amorphous In64Sn28B8 oxide
functional: ML-r2SCAN+rVV10
remark: a learned potential made the glass
formation energy: -1.83 eV/atom

OCl2 (P212121)
functional: ML-r2SCAN+rVV10
conduction-band effective mass: 3.0 mₑ

GaZnTlF6 (Imma)
functional: ML-r2SCAN meta-GGA
m_h*: 4.7 mₑ

IrO2 on ZnS(001)
functional: ML-r2SCAN meta-GGA
interface energy E_int: 0.09 J m⁻²